ML estimates for real and hypothetical materials (not first-principles results)

[ML-DFT-HSE06] Na4LiVI8 (sodium lithium vanadium iodide) [Cmmm]: predicted band-gap energy = 1.8 eV
[ML-DFT-HSE06] LiSbTe2 [P213]: predicted band-gap energy = 1.4 eV
[ML-DFT-HSE06] Na3BiCl6 (sodium bismuth chloride) [C2]: predicted band-gap energy = 4.9 eV
[ML-DFT-HSE06] Cl4Cs2I2Tc [C2/m]: predicted band-gap energy = 2.5 eV
[ML-DFT-HSE06] S2Te [C2/m]: predicted band-gap energy = 1.8 eV
[ML-HSE06+D3] Cl2OPu [Immm]: predicted band-gap energy = 2.2 eV
[ML-DFT-HSE06] Na4AlCr3S8 (sodium aluminum chromium sulfide) [C2/m]: predicted band-gap energy = 2.8 eV
[ML-DFT-HSE06] Sr2LuNbO6 (strontium lutetium niobium oxide) [Fm-3m]: predicted band-gap energy = 4.5 eV
[ML-DFT-HSE06] Mg2MnF6 (magnesium manganese fluoride) [P-3]: predicted band-gap energy = 6.0 eV
[ML-DFT-HSE06] Cs2KAl3Te6 (cesium potassium aluminum telluride) [I4/mcm]: predicted band-gap energy = 2.5 eV
[ML-evGW0] NaNpS2 (sodium neptunium sulfide) [R-3m]: predicted band-gap energy = 1.4 eV
[ML-DFT-HSE06] EuMn7O12 (europium manganese oxide) [Im-3]: predicted band-gap energy = 0.0 eV
[ML-DFT-HSE06] AlCs2F4H [P4/mmm]: predicted band-gap energy = 6.4 eV
[ML-DFT-HSE06] C11H8AgCl3O3S [P-1]: predicted band-gap energy = 4.1 eV
[ML-DFT-HSE06] CuPbSScSe2 [Cmcm]: predicted band-gap energy = 1.8 eV
[ML-DFT-HSE06] GaCu6Si3MoO13 [P-1]: predicted band-gap energy = 1.7 eV
[ML-PBE0] SrCrPb7F16 (strontium chromium lead fluoride) [P1]: predicted band-gap energy = 4.0 eV
[ML-DFT-HSE06] B3InP4 [I-42m]: predicted band-gap energy = 1.4 eV
[ML-DFT-HSE06] Ca4BiF5 [Cmmm]: predicted band-gap energy = 2.0 eV
[ML-DFT-HSE06] MgAl2GeAs4 [I-42m]: predicted band-gap energy = 1.8 eV
[ML-PBE0] N2OSi2 [Imm2]: predicted band-gap energy = 7.2 eV
[ML-DFT-HSE06] Ho4Sb3AsO16 [C2] (remark: 4f levels left out): predicted band-gap energy = 4.3 eV
[ML-DD-RSH-CAM with spin-orbit coupling] BrCF3 [P21/c]: predicted band-gap energy = 9.7 eV
[ML-DFT-HSE06] Fr2Ru2Se3SO16 [C2]: predicted band-gap energy = 2.4 eV
[ML-HSE06 with spin-orbit coupling] LiSnI3 (lithium tin iodide) [Cmc21]: predicted band-gap energy = 2.5 eV
[ML-DFT-HSE06] NaSrIrH6 (sodium strontium iridium hydride) [F-43m]: predicted band-gap energy = 4.7 eV
[ML-DFT-HSE06] BrSeV [I-4m2]: predicted band-gap energy = 1.6 eV
[ML-DFT-HSE06] LiCrSnO4 (lithium chromium tin oxide) [Imma]: predicted band-gap energy = 4.2 eV
[ML-DFT-HSE06] BBaBeBiO5 [P-1]: predicted band-gap energy = 4.5 eV
[ML-DFT-HSE06] CrTi2O7 [I41/amd]: predicted band-gap energy = 2.2 eV
[ML-DD-r2SCANH with spin-orbit coupling] La5Sc2Ga3O15 [Pm-3m]: predicted band-gap energy = 5.8 eV
[ML-DFT-HSE06] RbSnCl3 (rubidium tin chloride) [Pnma]: predicted band-gap energy = 3.3 eV